These calculated values have been blurred a little, so none is exact

According to approximate HSE06, Si on Hf's site next to a vacancy of O in o-HfO2 (Pca21) has a binding energy (positive if they attract) (Si_Hf(-1) + v_O(0) → Si_Hf–v_O(-1)) of 0.83 eV.